Predictions of a model fitted to DFT for possibly hypothetical materials.

Formula	Symmetry	Functional	Zero point energy [meV/atom]
Ti₃NbC₄	Cmmm	ML-r2SCAN	80
AlCr₂	I4/mmm	ML-r2SCAN	48
TbRuSi2	Cmcm	ML-r2SCAN	40
Cr₂CuF₈	I4̄2m	ML-r2SCAN+U	59